## cubic TiW(111) [bcc (111)]/cubic GaP(110) stack
ML-r2SCAN+rVV10 with HSE06 band edges results
remark: this method failed a lab check
electron barrier: 1.21 eV

## CsCl-type VTc(100)/cubic CaO(100) stack
ML-r2SCAN+rVV10 with HSE06 band edges results
remark: this method failed a lab check
electron barrier: 1.15 eV

## orthorhombic Ag3Sn(001)/tetragonal Ba4As2O(001) stack
ML-r2SCAN+rVV10 with HSE06 band edges results
remark: this method failed a lab check
electron barrier: 0.42 eV

## P63/mmc Ti(10-11) on Pnma Cd2GeAs4(001), fit 3
ML-r2SCAN+rVV10 with HSE06 band edges results
remark: this method failed a lab check
electron barrier: 0.58 eV

## cubic Laves phase ScNi2(100)/monoclinic Ba2ZnO3(010) stack, coincidence cell 2
ML-r2SCAN+rVV10 with HSE06 band edges results
remark: this method failed a lab check
electron barrier: 0.88 eV

## face-centered cubic Au(100)/tetragonal TlInSe2(110) stack
ML-r2SCAN+rVV10 with HSE06 band edges results
remark: this method failed a lab check
electron barrier: 0.35 eV

## tetragonal PdHg(110)/orthorhombic BeSiN2(010) stack
ML-r2SCAN+rVV10 with HSE06 band edges results
remark: this method failed a lab check
electron barrier: 3.93 eV

## body-centered cubic V(100)/thortveitite-type Lu2Si2O7(010) stack
ML-r2SCAN+rVV10 with HSE06 band edges results
remark: this method failed a lab check
electron barrier: 1.71 eV

## fluorite-type PtIn2(110)/SiC(110) (F-43m) stack
ML-r2SCAN+rVV10 with HSE06 band edges results
remark: this method failed a lab check
electron barrier: 0.72 eV

## orthorhombic ZrPtGe(001)/cubic antiperovskite Ca3PN(100) stack, coincidence cell 3
ML-r2SCAN+rVV10 with HSE06 band edges results
remark: this method failed a lab check
electron barrier: 1.16 eV

## trigonal Ti6O(0001)/orthorhombic CdP2(010) stack, coincidence cell 2
ML-r2SCAN+rVV10 with HSE06 band edges results
remark: this method failed a lab check
electron barrier: 1.13 eV

## α-Al(111)/rhombohedral SmSI(0001) stack
ML-r2SCAN+rVV10 with HSE06 band edges results
remark: this method failed a lab check; 4f levels left out
electron barrier: 0.59 eV

## marcasite-type NiSb2(010)/orthorhombic CaSO4(010) stack
ML-r2SCAN+rVV10 with HSE06 band edges results
remark: this method failed a lab check
electron barrier: 4.37 eV

## hexagonal Ru7B3(11-20)/cubic RbCl(100) stack, coincidence cell 2
ML-r2SCAN+rVV10 with HSE06 band edges results
remark: this method failed a lab check
electron barrier: 2.08 eV

## 312 MAX phase Ti3GeC2(0001)/cuprite Cu2O(111) stack
ML-r2SCAN+rVV10 with HSE06 band edges results
remark: this method failed a lab check
electron barrier: 0.67 eV

## cubic ZrRu(110)/palmierite-type Ba3V2O8(0001) stack
ML-r2SCAN+rVV10 with HSE06 band edges results
remark: this method failed a lab check
electron barrier: 0.51 eV

## hexagonal TaB2(10-11)/cubic CaO(100) stack
ML-r2SCAN+rVV10 with HSE06 band edges results
remark: this method failed a lab check
electron barrier: 2.10 eV

## hexagonal Ti(0001)/cubic MgAl2O4(110) stack
ML-r2SCAN+rVV10 with HSE06 band edges results
remark: this method failed a lab check
electron barrier: 2.52 eV

## hexagonal Sc5Si3(10-10)/orthorhombic CuSbS2(001) stack
ML-r2SCAN+rVV10 with HSE06 band edges results
remark: this method failed a lab check
electron barrier: 0.64 eV

## face-centered cubic Au(111)/C-type Lu2O3(110) stack
ML-r2SCAN+rVV10 with HSE06 band edges results
remark: this method failed a lab check
electron barrier: 3.25 eV

## Pnnm Ti2Se(010) on P63mc InN(10-10)
ML-r2SCAN+rVV10 with HSE06 band edges results
remark: this method failed a lab check
electron barrier: -0.81 eV

## Fm-3m Al(110) on P4/nmm ThOS(001)
ML-r2SCAN+rVV10 with HSE06 band edges results
remark: this method failed a lab check
electron barrier: -0.29 eV

## α-Al(111)/antifluorite Be2C(111) stack
ML-r2SCAN+rVV10 with HSE06 band edges results
remark: this method failed a lab check
electron barrier: 1.13 eV

## trigonal Sb2Te(0001)/hexagonal InN(10-10) stack
ML-r2SCAN+rVV10 with HSE06 band edges results
remark: this method failed a lab check
electron barrier: -0.74 eV

## hexagonal Zr(10-11)/cubic ZnAl2O4(110) stack
ML-r2SCAN+rVV10 with HSE06 band edges results
remark: this method failed a lab check
electron barrier: 1.90 eV

## CsCl-type ErMg(100)/orthorhombic ZnSiN2(010) stack
ML-r2SCAN+rVV10 with HSE06 band edges results
remark: this method failed a lab check; 4f levels left out
electron barrier: 2.18 eV

## P-6m2 NbN(10-10) on Cm InGa3N4(010) [wurtzite (11-20)]
ML-r2SCAN+rVV10 with HSE06 band edges results
remark: this method failed a lab check
electron barrier: 0.35 eV

## α-Ti3AlC2(0001)/orthorhombic SrV2O6(001) stack
ML-r2SCAN+rVV10 with HSE06 band edges results
remark: this method failed a lab check
electron barrier: 0.57 eV

## NaCl-type PaAs(100)/matlockite-type BaHCl(001) stack
ML-r2SCAN+rVV10 with HSE06 band edges results
remark: this method failed a lab check
electron barrier: 0.99 eV

## bct In(101)/cubic Mg3NF3(100) stack
ML-r2SCAN+rVV10 with HSE06 band edges results
remark: this method failed a lab check
electron barrier: 2.13 eV

## cubic VH2(111)/monoclinic CaGa4O7(20-1) stack
ML-r2SCAN+rVV10 with HSE06 band edges results
remark: this method failed a lab check
electron barrier: 1.21 eV

## cubic Pd3Sn(110)/rhombohedral Ga7Te10(01-12) stack
ML-r2SCAN+rVV10 with HSE06 band edges results
remark: this method failed a lab check
electron barrier: 0.97 eV